Estimates for ideal, clean interfaces

{"compound": "ScGe (111) (Cmcm)/NdNbO₄ (010) (C2/c) stack", "method": "ML-estimated r2SCAN+rVV10", "remark": "this method failed a lab check: work of separation", "ideal work of separation (W_sep) [J/m2]": 1.2}
{"compound": "MoGe₂ (001) (Pnma)/TeO₃ (112̄0) (R3̄c) stack", "method": "ML-estimated r2SCAN+rVV10", "remark": "this method failed a lab check: work of separation", "ideal work of separation (W_sep) [J/m2]": 3.6}
{"compound": "Fmmm Rb2P3(001) on Fm-3m PbS(100)", "method": "ML-estimated r2SCAN+rVV10", "ideal work of separation (W_sep) [J/m2]": 0.3}
{"compound": "Fm-3m Xe(111) on R-3c NdAlO3(01-12)", "method": "ML-estimated r2SCAN+rVV10", "ideal work of separation (W_sep) [J/m2]": 0.3}
{"compound": "ZrN (100) (Fm3̄m)/TaNi₂ (110) (I4/mmm) stack", "method": "ML-estimated r2SCAN+rVV10", "ideal work of separation (W_sep) [J/m2]": 3}
{"compound": "P63/mmc Cr2AlC(0001) on P-6m2 NbN(10-10)", "method": "ML-estimated r2SCAN+rVV10", "ideal work of separation (W_sep) [J/m2]": 4}
{"compound": "HfMo₂ (110) (Fd3̄m)/Pd₃S (001) (Cmcm) stack", "method": "ML-estimated r2SCAN+rVV10", "ideal work of separation (W_sep) [J/m2]": 4.7}
{"compound": "Sc(0001) on CeO2(110) (fluorite structure)", "method": "ML-estimated r2SCAN+rVV10", "remark": "this method failed a lab check: a work of adhesion's change between two substrates", "separation work [J/m2]": 4}